* hexagonal AlAuV4C2 (P-6m2): ML-DFT (r2SCAN) imaginary dielectric function ε_2 (interband only) at 2 eV 23.2
* tetragonal Rh3Pt2Sn18Ni4Al4 (I4mm): ML-DFT (r2SCAN) imaginary dielectric function ε_2 (interband only) at 2 eV 28.7
* tetragonal IrPdVTa (I-4m2): ML-DFT (r2SCAN) imaginary dielectric function ε_2 (interband only) at 2 eV 28.3
* La4AsTe3 (Cmmm): ML-DFT (r2SCAN) imaginary dielectric function ε_2 (interband only) at 2 eV 2.16
* tetragonal BiPd2Sc (I4/mmm): ML-DFT (r2SCAN) imaginary dielectric function ε_2 (interband only) at 2 eV 19.7
* rhombohedral Mg6Ga12Rh (R-3): ML-DFT (r2SCAN) imaginary dielectric function ε_2 (interband only) at 2 eV 27.4
* tetragonal GaMn2Si (I4/mmm): ML-DFT (r2SCAN) imaginary dielectric function ε_2 (interband only) at 2 eV 21.2
* tetragonal PtGa24ZnTb8 (P4/mmm): ML-DFT (r2SCAN) imaginary dielectric function ε_2 (interband only) at 2 eV 31.9
* orthorhombic Bi3La8C2SN2 (Fddd): ML-DFT (r2SCAN) imaginary dielectric function ε_2 (interband only) at 2 eV 9.1
* hexagonal Te2IrAl3 (P63/mmc): ML-DFT (r2SCAN) imaginary dielectric function ε_2 (interband only) at 2 eV 9.6
* tetragonal Al2CuNiLa (I-4m2): ML-DFT (r2SCAN) imaginary dielectric function ε_2 (interband only) at 2 eV 13.0
* ZrTaZn6 (P4/mmm): ML-DFT (r2SCAN) imaginary dielectric function ε_2 (interband only) at 2 eV 12.1